Machine-learning estimates, not calculations

Task: estimate the ML-HSE06 hybrid DFT result for As on O's site next to La on Hf's site in HfZrO4 [Pc] (an ordered alloy).
Answer: binding energy of the complex for (As_O–La_Hf)^4+ from As_O^5+ + La_Hf^1- (> 0 is attractive) 1.24 eV

Q: What does ML-HSE06 hybrid DFT give for the silicon-lithium pair (Si_As–Li_i) in zinc-blende GaAs?
A: The binding energy of the complex for neutral pair from neutral constituents (> 0 is attractive) is 1.72 eV.

Task: estimate the ML-predicted HSE06 hybrid DFT result for Be on Si's site next to Sn on C's site in 4H-SiC [P63mc].
Answer: binding energy of the complex for neutral pair from neutral constituents (> 0 is attractive) 3.38 eV

Task: estimate the surrogate HSE06 hybrid DFT result for the silver-aluminum pair (AgSi–AlSi) in diamond cubic Si.
Answer: binding energy of the complex for p-type limit, EF = Ev (> 0 is attractive) 1.32 eV